# Learned estimates of DFT results for possibly hypothetical materials (not first-principles results)

[an ML model of the study of adsorption in HSE06+D4 (starting from r2SCAN+rVV10's structures)] Sc4Ta2B8Ir2Br2Cl (001) (P-1): adsorption energy of sulfur from HSE06 with the D4 dispersion correction = -0.06 eV
[an ML model of the study of adsorption in HSE06 (starting from r2SCAN's structures)] Ce4LuTe7 (001) (C2/m): HSE06 adsorption energy of CO = -0.79 eV
[ML-RPBE] BiNiTe (11-21) (P3m1): DFT-RPBE adsorption energy E_ads of H = 0.26 eV
[ML-RPBE] TlGaSn7 (221) (P-43m): DFT-RPBE adsorption energy E_ads of O = 0.31 eV
[an ML model of the study of adsorption in HSE06 (starting from r2SCAN's structures)] BiTeSe (20-1) (C2/m): nitrogen adsorption energy calculated with the HSE06 hybrid functional = 2.21 eV
[ML-RPBE] LaTc2Ge2 (103) (I4/mmm): DFT-RPBE adsorption energy E_ads of C = 2.22 eV
[an ML model of the study of adsorption in HSE06+D4 (starting from r2SCAN's structures)] Y3Ge5 (011) (P2221): adsorption energy of oxygen from HSE06 with the D4 dispersion correction = -1.39 eV
[an ML model of the study of adsorption in HSE06+D4 (starting from r2SCAN's structures)] Ca2Mn3Ge2Br2O8 (P1), (001) surface: adsorption energy E_ads of OH calculated using HSE06 with the D4 dispersion correction = 0.53 eV
[an ML model of the study of adsorption in HSE06+D4 (starting from r2SCAN+rVV10's structures)] Cr2NiPd (10-10) (P-6): adsorption energy of sulfur from HSE06 with the D4 dispersion correction = -2.76 eV
[ML-RPBE] CoRhGa2 (102) (P4/mmm): DFT-RPBE adsorption energy E_ads of H = -0.27 eV
[ML-RPBE] Zr3NiAs7 (100) (Pnma): E_ads of CO (RPBE) = -1.05 eV
[ML-RPBE] TmCaBi2 (103) (I41/amd): DFT-RPBE adsorption energy E_ads of H = 0.29 eV
[ML-RPBE] AlRh3 (P-1), (1-10) surface: DFT-RPBE adsorption energy E_ads of N = -0.13 eV
[an ML model of the study of adsorption in HSE06 (starting from r2SCAN's structures)] Fe2Ir5 (100) (P4/mbm): hydrogen adsorption energy calculated with the HSE06 hybrid functional = -0.77 eV
[ML-r2SCAN] Ti4MoAu3 (101) (P4/mmm): ΔE_H* (r2SCAN) = -0.94 eV
[ML-r2SCAN] RuV2O5 (110) (C2): ΔE_Cl* (r2SCAN) = -1.29 eV
[ML-r2SCAN] Sr6Ca5Ga2Si4 (100) (C2/m): ΔE_H* (r2SCAN) = -0.78 eV
[ML-RPBE] Nb3WC2 (110) (Cmmm): DFT-RPBE adsorption energy E_ads of H = -0.87 eV
[ML-RPBE] TiZnSn2 (P2/m), (001) surface: E_ads of CO (RPBE) = -0.58 eV
[ML-RPBE] TiV2N (001) (P4/nmm): DFT-RPBE adsorption energy E_ads of O = 0.21 eV
[ML-RPBE] SrN4Bi12 (100) (Im-3): DFT-RPBE adsorption energy E_ads of H = 0.08 eV
[ML-r2SCAN] Rh2TaGa (103) (I4/mmm): ΔE_H* (r2SCAN) = -0.64 eV
[ML-RPBE] TiW3N4 (C2), (100) surface: E_ads of NH2 (RPBE) = -0.85 eV
[ML-RPBE] MgZn4Te5 (01-13) (P3m1): DFT-RPBE adsorption energy E_ads of H = 1.60 eV
[ML-r2SCAN] LuTi4N6 (10-1) (C2/m): ΔE_S* (r2SCAN) = -1.15 eV
[ML-RPBE] Ba2GaAsN (10-2) (P21/m): DFT-RPBE adsorption energy E_ads of H = -0.47 eV
[ML-r2SCAN] copper molybdate (22-1) (C2/m): ΔE_H* (r2SCAN) = -0.84 eV
[an ML model of the study of adsorption in HSE06+D4 (starting from r2SCAN's structures)] Te4Ir3Se4 (110) (I4/m): adsorption energy of nitrogen from HSE06 with the D4 dispersion correction = 1.28 eV
[ML-RPBE] Pt4AuSe8 (311) (F-43m): E_ads of COOH (RPBE) = -0.34 eV
[ML-RPBE] Ba7Tl3O2 (110) (Cmmm): E_ads of OH (RPBE) = -1.73 eV
[ML-r2SCAN] HfScB2 (10-14) (R-3m): ΔE_H* (r2SCAN) = -1.32 eV
[ML-r2SCAN] LuPd2Ge (101) (Pnma): ΔE_N* (r2SCAN) = -0.24 eV